A fitted model's guesses (not simulated directly):

tetragonal Au3 Mg1 Pd12 (P4/mmm, No. 123) by ML-r2SCAN meta-GGA => plasma frequency 5.08 eV
BaPd3As2 (C2/m) by ML-r2SCAN meta-GGA => Drude plasma frequency calculated with r2SCAN 2.87 eV
hexagonal Na1 Pd3 V3 (P63/m, No. 176) by ML-r2SCAN+rVV10 => plasma frequency 1.92 eV
hexagonal Ga3 Ge2 P5 Sn6 Zn1 Zr15 (P-6m2, No. 187) by ML-r2SCAN meta-GGA => plasma frequency 2.48 eV